Estimated by a model fitted to DFT

{"compound": "hexagonal beryllium monoxide (BeO)", "space_group": "P63mc, no. 186", "system": "O-vacancy-assisted migration of O-site C, wurtzite, q=+2", "method": "ML-estimated r²SCAN", "migration barrier [eV]": 2.81}
{"compound": "ZrO2", "space_group": "P21/c", "system": "Sc migration by the interstitial mechanism, monoclinic, charge +1", "method": "estimated r²SCAN", "migration barrier [eV]": 2.33}
{"compound": "hexagonal gallium mononitride (GaN)", "space_group": "P63mc, no. 186", "system": "Ti_i diffusion, wurtzite, q=+4", "method": "ML-estimated HSE06", "migration barrier [eV]": 1.89}
{"compound": "SiC", "space_group": "P63mc", "system": "Ta migration by the interstitial mechanism, 4H, charge +2", "method": "surrogate r²SCAN", "migration barrier [eV]": 2.24}